Machine-learning estimates, not calculations

Calculations on SnSe2 (0001) (P-3m1) with a NbTe2 (20-1) (C2/m) overlayer with ML-predicted r2SCAN+rVV10 (remark: this method failed a lab check: work of separation) yield a W_sep of 0.33 J/m2.

With ML-predicted r2SCAN+rVV10, we obtain for TaN (10-10) (P-62m) with a Cu (111) (Fm-3m) overlayer a W_sep of 3.24 J/m2.

Calculations on CuGaS2 (101) (I-42d) with a CaIr2P2 (10-10) (P3221) overlayer with ML-predicted r2SCAN+rVV10 yield a W_sep of 1.18 J/m2.

With ML-predicted r2SCAN+rVV10, we obtain for P63/mmc NbSe2(0001) on I4/mcm W5Si3(110) a W_sep of 1.54 J/m2.